Surrogate-model predictions for known or invented materials (not calculations)

* YGa2 on ZnO(10-10): ML-r2SCAN specific interfacial energy -1.37 J/m^2
* NiSb2 on Si(001), with segregated C: ML-r2SCAN specific interfacial energy 0.92 J/m^2
* NiAs2 contact to InGaAs2(110): ML-r2SCAN specific interfacial energy 0.93 J/m^2
* Ag contact to AlN(0001): ML-r2SCAN specific interfacial energy 2.18 J/m^2
* ErZn12 contact to CdSe(000-1): ML-r2SCAN specific interfacial energy 0.12 J/m^2
* ScB2 on ZnO(000-1): ML-r2SCAN specific interfacial energy -3.85 J/m^2
* Au2Bi on BAs(001): ML-r2SCAN specific interfacial energy 0.42 J/m^2
* MoP on GaAs(110): ML-r2SCAN specific interfacial energy 1.42 J/m^2